| Formula | Space group | Functional | Result |
|---|---|---|---|
| BiSbO4 | I4_1/a, No. 88 | ML-DFT (r2SCAN) | εs 38.6 |
| In2AsRuW4Se8 | P-1, No. 2 | ML-DFT (r2SCAN) | formation energy from the elements -0.44 eV/atom |